NiSi2(111)–ML HfSe2 interface by ML-r2SCAN+rVV10 with HSE06 band edges (remark: this method failed a lab check) -> n-SBH 0.3 eV
MnCo3Ga4 [I4/mmm] by ML-r2SCAN -> K_0 141 GPa
germanium(II) telluride (GeTe) [R3m], N_Te defect by ML-r2SCAN+rVV10 with HSE06 band edges (remark: further charges may be stable) -> transition level ε(0/−1) measured from the VBM 0.0 eV
Ti6MoPt [P4/mmm] by ML-r2SCAN -> enthalpy of formation -0.3 eV atom⁻¹
neptunium(III) chloride (NpCl3) [P6_3/m] by ML-r2SCAN+rVV10 and HSE06 -> optical dielectric constant 3.8
C15H19N [P-1], temperature: 300 by ML-r2SCAN+rVV10 -> isotropic average of the lattice thermal conductivity tensor at room temperature without isotopic disorder (phonon Boltzmann equation, r2SCAN meta-GGA) 1.6 W/mK
Lu2Ni4B2Rh3 [Amm2] by ML-r2SCAN -> estimated electronic band gap 0.0 eV
TiAl3(101)/CuInS2(101) by ML-r2SCAN+rVV10 with HSE06 band edges (remark: this method failed a lab check) -> n-SBH 0.2 eV
P21/c Co2Al9(101) on Pn-3m Ag2O(110) by ML-r2SCAN+rVV10 with HSE06 band edges (remark: this method failed a lab check) -> n-SBH 0.0 eV
junction between Ge and Ge0.15625Si0.84375, coherently strained to (001)-oriented Si by ML-HSE06 with spin–orbit coupling (remark: this method failed a lab check) -> barrier height for holes going from the first layer to the second layer 0.9 eV
amorphous In0.8Mg0.2O1.4/GaN gate stack by ML-r2SCAN with hybrid band edges (remark: a learned potential made the glass; this method failed a lab check) -> conduction band offset (insulator minus the semiconductor) -1.4 eV
RbHIO [R3m] by ML-HSE06 -> estimated electronic band gap 3.9 eV